Estimated by a model fitted to DFT

Task: estimate the ML-HSE result for Ca at the Si position adjacent to the Fe interstitial in 4H-carborundum (remark: shallow levels aren't counted).
Answer: (−1/0) charge transition level above the VBM 1.63 eV